La2Zr2O7 in C2/m, Mn on Zr's site
functional: ML-HSE06
remark: further charges may be stable
transition level ε(+1/0) measured from the VBM: 1.70 eV

VN(100) contact to SnS monolayer
functional: ML-r²SCAN+rVV10
unrelaxed separation energy per unit area: 0.66 J m⁻²

TaV in Pmma
functional: ML-r2SCAN
Drude plasma energy ħΩ_p: 4.28 eV

AgNiSi in P4/nmm
functional: ML-r2SCAN
Drude plasma energy ħΩ_p: 5.80 eV

Rb3Na6Cr3Ni11O30 in R3
functional: ML-r²SCAN+U
average electron effective mass: 10.0 m₀

amorphous Ag78W12Al10 oxide
functional: ML-r2SCAN
remark: a learned potential made the glass
static relative permittivity εr: 16.3

ScAsTe in Pnma, (001) slab
functional: ML-r²SCAN+rVV10
IP: 5.07 eV

film of PtGa2 on InP(001)
functional: ML-r2SCAN
energy per unit interface area: 0.76 J m⁻²

Fe3GeC in Cmcm, (101) slab
functional: ML-r2SCAN
E_surf: 1.40 J m⁻²

SiScON glass (29.7 at.% Si, 5.2 at.% Sc, 60.5 at.% O and 4.6 at.% N)
functional: ML-r2SCAN
remark: a learned potential made the glass
estimated band gap (tail states included): 3.86 eV

Mo4Sn3Cr2O15 in Pnma
functional: ML-HSE06
optical dielectric constant: 5.89

cadmium telluride in R3m, nitrogen substituting for tellurium (N_Te)
functional: ML-DD-RSH-CAM
remark: further charges may be stable
transition level ε(+1/0) measured from the VBM: 0.07 eV

Be7MgSi8P16 in P-4
functional: ML-HSEsol
optical dielectric constant: 8.3

Sc0.8Sm0.2O0.91N0.39/3C-SiC heterojunction
functional: ML-r²SCAN with hybrid band edges
remark: a learned potential made the glass; this method failed a lab check; 4f levels left out
electron barrier height: 1.84 eV

Li4CuMg3As4O16 in Pm
functional: ML-HSE06, on the structure from r²SCAN+U
optical dielectric constant: 2.84

PtTbSi in Pnma
functional: ML-r2SCAN
bulk modulus: 141 GPa

NaTaO3(120)–Na(110) interface
functional: ML-r²SCAN+rVV10 with HSE06 band edges
n-type Schottky barrier: -0.39 eV

Hf5Ca2O12 in P1
functional: ML-r2SCAN
remark: without LO-TO splitting
top zone-centre optical mode: 765 1/cm

Ga2Sr3P4 in C2/c, (001) slab
functional: ML-r2SCAN
E_surf: 0.64 J m⁻²

SnPtZr in Pnma, (101) slab
functional: an ML model of the study of adsorption in HSE06+D4 (starting from r²SCAN's structures)
H adsorption energy (HSE06+D4): -0.89 eV

Th3NAs3 in P2_13
functional: ML-r²SCAN+rVV10, quasi-harmonic to first order
mean linear thermal expansion coefficient at 300 K from r2SCAN: 8.7 ppm/K

C6H12MnO14P2 in P-1
functional: ML-r²SCAN+U
average electron effective mass: 6.6 m₀

Pd2Co7La3 in R-3m, (10-110) slab
functional: ML-r2SCAN
E_surf: 1.26 J m⁻²

Ni2In2O7 in R-3
functional: ML-r²SCAN+U
remark: without LO-TO splitting
top zone-centre optical mode: 707 1/cm